* P63/mmc Ho(10-10) on F-43m BAs(100): ML-r2SCAN+rVV10 minimum interfacial distance 2.5 Å
* cubic antiperovskite Sr$_{3}$BiN(100) on a cubic BaS(100) substrate: ML-r2SCAN+rVV10 minimum interfacial distance 2.6 Å
* cubic TaC(100) on a trigonal SnSe$_{2}$(0001) substrate: ML-r2SCAN+rVV10 minimum interfacial distance 2.7 Å
* cubic PbS(100) on a rhombohedral MgPSe$_{3}$(0001) substrate: ML-r2SCAN+rVV10 minimum interfacial distance 3.6 Å
* cubic MgRh$_{2}$O$_{4}$(100) on a monoclinic La$_{2}$SiO$_{5}$(10-1) substrate: ML-r2SCAN+rVV10 minimum interfacial distance 2.0 Å
* Pm-3m TiIr3(100) on F-43m SiC(100): ML-r2SCAN+rVV10 minimum interfacial distance 2.0 Å
* cubic KZnF$_{3}$(110) on a cubic VFeSb(110) substrate: ML-r2SCAN+rVV10 minimum interfacial distance 1.9 Å
* cubic BaTe(100) on a tetragonal Ca$_{4}$Sb$_{2}$O(001) substrate, coincidence cell 2: ML-r2SCAN+rVV10 minimum interfacial distance 3.2 Å